Machine-learning estimates, not calculations

BaHCl(001) [P4/nmm] covered by Cu2O(111) [Pn-3m]
functional: estimated r²SCAN+rVV10
work of separation: 0.71 J m-2

La4Ti3O12(01-12) [R-3] covered by LaZn5(0001) [P6/mmm]
functional: estimated r²SCAN+rVV10
remark: this method failed a lab check: work of separation
work of separation: 1.46 J m-2

CrB(010) [Cmcm] covered by IrO2(100) [P4_2/mnm]
functional: estimated r²SCAN+rVV10
work of separation: 4.25 J m-2

SrMg2Bi2(0001) [P-3m1] covered by MoO2(10-1) [P2_1/c]
functional: estimated r²SCAN+rVV10
remark: this method failed a lab check: work of separation
work of separation: 1.09 J m-2